Machine-learning estimates, not calculations

Formula  Theory  Remark  Work of separation W_sep [J/m^2]
P6422 TaSi2(10-10) deposited on Im-3m Ta(100)  ML-estimated r2SCAN+rVV10  -  4.9
P42/mnm IrO2(110) deposited on Fm-3m K2O(110)  ML-estimated r2SCAN+rVV10  this method failed a lab check: work of separation  2.1